Predictions of a model fitted to DFT for real and hypothetical materials (not simulated directly).

With ML-r²SCAN, we obtain for Y6ZrSi2S3O12 (I41/amd, no. 141) an electron density of states mass of 1.73 m_e.
Calculations on Mg2Am3As3O14 (R-3m) with ML-r²SCAN yield an electron density of states mass of 7.7 m_e.
Calculations on C7H14AgF3O3S4Si (P21) with ML-r2SCAN+rVV10 yield an electron density of states mass of 6.4 m_e.
With ML-r²SCAN, we obtain for Rb3HSe2O8 (P21/m) an electron density of states mass of 0.58 m_e.
Calculations on K3MgBr5 (I4/mcm, no. 140) with ML-r2SCAN+U+rVV10 yield an electron density of states mass of 0.36 m_e.
Calculations on melilite-type Ca2MgGe2O7 with ML-r²SCAN yield an electron density of states mass of 0.44 m_e.
Calculations on CsLiAl2Se4 (P2/m) with ML-r2SCAN+rVV10 yield an electron density of states mass of 0.50 m_e.
With ML-r2SCAN+U, we obtain for Ca7La2Mn2O15 (P-1, no. 2) an electron density of states mass of 6.8 m_e.